Neither calculated nor measured, every value below is a machine-learned model's estimate of what the named method would find. Some random noise has been added.

This section concerns the Mn_i defect paired with the Se-on-N substitution at nearest-neighbour distance in GaN (P63mc), whose binding energy (separated minus paired, all defects neutral) in surrogate HSE06 is 0.38 eV.
Based on surrogate HSE06, the defect-pair binding energy for a pair of adjacent defects in zinc-blende ZnSe comprising a single O interstitial and the Ta interstitial (remark: all defects neutral) is estimated at 3.88 eV.
Estimated bulk-to-interface segregation energy for interstitial S in the interfacial region of Zr5Ge3/Si(110) (remark: an idealized interface) (surrogate r2SCAN): about -1.7 eV.
The value we adopt for the surrogate HSE06 binding energy (drop in energy from two distant neutral defects to one neutral pair) of bulk 2H-MoS2 containing a single Ag interstitial and one Ni atom in place of a host Mo atom as nearest neighbours is 1.3 eV.
Going by surrogate HSE06, the pair binding energy (neutral charge states, negative if unbound) for Au on the Ge sublattice directly beside the Pd_Ge substitutional defect in SiGe (F-43m) should be 0.01 eV.
If surrogate r2SCAN+rVV10 is used for the Cu(001)/ζ-Fe2N-type Mo2C(111) interface after the addition of Cl at 4.1 atoms per nm² (remark: this method has passed no lab check, and failed one on pairs that react), the resulting relaxed work of separation is about 0.94 J/m2.
The pair binding strength (energy by which the neutral pair lies below its separate neutral constituents) for substitutional Sr on the Si site and the Zn interstitial side by side in SiGe (F-43m), according to surrogate HSE06, is 2.70 eV.
In this work, the segregation energy (minimum dopant energy over interface sites minus its energy within the semiconductor) for the Sb-on-Si substitution where amorphous Dy0.6Hf0.4O1.7 meets SiGe3(001) (remark: an idealized interface; a learned potential made the glass) at the surrogate r2SCAN level is -1.1 eV.
Note that the surrogate HSE06 pair binding energy (energy of the isolated neutral defects minus that of the neutral pair) for Zn substituting for B with the N vacancy as its nearest neighbour in BN (P63/mmc) is 6.5 eV.
Surrogate r2SCAN | substitutional As at the junction of Gd3Si5 and SiGe(110) (remark: an idealized interface) | segregation energy (minimum dopant energy over interface sites minus its energy within the semiconductor) | about -2.2 eV
For the Pd(111)/MgAl2O4(001) (spinel structure) boundary decorated with C at a dose of 1.3e15 cm^-2 (remark: not checked against measurements), surrogate r2SCAN gives the interfacial work of separation (both surfaces relaxed, impurity retained by the one that binds it more strongly) as 0.2 J/m2.
For a single F interstitial immediately neighbouring the V_O defect in wurtzite BeO, we find the surrogate HSE06 binding energy (energy released when two neutral defects form a neutral pair) to be 12.23 eV.
The surrogate r2SCAN+rVV10 result for the relaxed separation energy per unit area of Pb(111) on rhombohedral trifluoride-type AlF3(01-12) with a sheet density of 8.3e14 C atoms per cm² where the two meet (remark: this method failed a lab check: a work of adhesion's change between two substrates) is about 0.59 J/m2.
The surrogate HSE06 functional places the defect-pair binding energy (all species neutral, positive for attraction) for the Al-on-Si substitution in the first coordination shell of vanadium occupying one Si site in silicon at about 0.8 eV.
The dopant segregation energy (best interface site relative to the semiconductor interior, negative if the interface is preferred) for S at an interstitial site sitting between the ZrMo2 film and the Si(110) surface (remark: an idealized interface), according to surrogate r2SCAN, is about -2.8 eV.
Using surrogate HSE06, we find that the binding energy for interstitial Fe and the In monovacancy on neighbouring sites in InGaAs2 (P-4m2) (remark: all defects neutral) is 3.7 eV.
The short answer is that the surrogate r2SCAN work of separation (relaxed separated slabs minus the joined interface, per unit area, with the impurity on its preferred side) for the Na(110)-on-baddeleyite-type ZrO2(111) interface carrying B at an areal density of 11.1 nm^-2 (remark: not checked against measurements) is 0.4 J/m2.
Q: What is the surrogate r2SCAN+rVV10 relaxed work of separation for the Mo(110)/B-ended TiB2(0001) (aluminium diboride structure) interface with S at 9.5 atoms per nm² (remark: this method has passed no lab check, and failed one on pairs that react)? A: 0.94 J/m².
